# Output of a DFT surrogate for possibly hypothetical materials (not calculations)

Calculations on Cu<sub>2</sub>MgO<sub>4</sub> (copper magnesium oxide) in #57 with ML-HSE06 yield a predicted band gap E<sub>g</sub> of 1.90 eV.